Approximate values: calculated results with some random noise added.

For reference, the approximate r2SCAN (2+/+) CTL above the VBM for the H(i)–Sr(Hf) pair in HZO (#7, ordered mixed crystal) (remark: the host may rearrange around Sr_Hf–H_i(+2); the host may rearrange around Sr_Hf–H_i(+1)) is about 0.3 eV.
Approximate r2SCAN barrier to long-range migration in three dimensions for rhodium-vacancy-assisted migration of rhodium-site silicon in fcc rhodium metal (#225): 0.88 eV.
We report the approximate HSE06+SOC ΔE_c (In0.75Ga0.25P relative to In0.875Al0.125P) for the junction between InAlP (87.5% In) and InGaP (75% In), pseudomorphic on InP(110) as about 0.0 eV.
With the approximate r2SCAN with HSE06 band edges functional, the p-type Schottky barrier height for Nb2Se3 on a silicon(001) substrate (remark: this method failed its lab check) works out to about 0.9 eV.
Turning to the Li(Ga)–Fe(Ga) pair in α-gallium(III) nitride, the approximate r2SCAN (-/2-) CTL above the VBM amounts to about 0.83 eV.
Next is hafnium oxide covered by Pd3Hf (remark: a learned potential made the glass), where approximate r2SCAN puts the ideal work of separation with unrelaxed surfaces at 1.89 J m-2.
For the energy of an interstitial at the interface relative to the main interface site for the Na interstitial at the interface between Ge and the Si(111) substrate (impurity sheet density 1.95×10¹⁴ cm⁻²), the approximate r2SCAN value is about -0.01 eV.
In this work, the activation energy of diffusion for aluminum-vacancy-assisted migration of aluminum-site zirconium in fcc aluminum (#225) at the approximate r2SCAN level is about 2.4 eV.
According to approximate r2SCAN+rVV10 with HSE06 band edges, the ΔE_v (SrTe relative to Ba2HfS4) for Fm-3m SrTe(100) on I4/mmm Ba2HfS4(001) equals 0.93 eV.
Question: For C substituting for As or P at the In0.5Ga0.5P/GaAs(001) interface (impurity sheet density 1.56×10¹⁴ cm⁻²), what is the energy of segregation to the interface from within GaAs in approximate r2SCAN? Answer: 0.01 eV.
The energy of segregation to the interface from within Si0.5Ge0.5 obtained with approximate r2SCAN for substitutional Te on Ge or Si sites at the Si0.5Ge0.5/Ge(001) interface (impurity sheet density 1.55×10¹⁴ cm⁻²) (remark: the alloy is an ordered stand-in) is about 0.07 eV.
In the case of nickel monoboride (010) on Sb2TeSe2(0001) (remark: this method failed a lab check: a barrier's change between two metals on one substrate), the n-type Schottky barrier height from approximate r2SCAN+rVV10 with HSE06 band edges is -0.41 eV.
The approximate HSE06 prediction for the band offset shift (Ge − Si0.25Ge0.75) of O as an interstitial at the interface of Ge on Si0.25Ge0.75(001) (1.59×10¹⁴ per cm²) (remark: the alloy is an ordered stand-in) is about -0.1 eV.
For C in a void of the film (site 1, with no as neighbours) at a contact of amorphous Ti0.33Si0.67 on Si, sample 4, approximate HSE06+SOC gives the segregation energy E_seg from the bulk as about 0.64 eV.
As for Nb in the Al matrix (T = 500 K), the free energy change per solute atom on segregation from the bulk to grain boundaries with approximate r2SCAN comes out at about -0.35 eV.
Question: For alumina covered by crystalline WZrC2, with 7 interfacial O atoms per nm² (remark: a learned potential made the glass), what is the ideal work of separation with unrelaxed surfaces in approximate r2SCAN? Answer: about 1.27 J m-2.
We consider B on Mg's site next to Ti on Mg's site in MgO (Fm-3m) (remark: B_Mg–Ti_Mg can rearrange into a lower defect), for which the approximate PBE0 binding energy (B(Mg) (q = +1) + Ti(Mg) (q = +2) → (B(Mg)–Ti(Mg)) (q = +3), isolated defects minus complex) is about 0.16 eV.
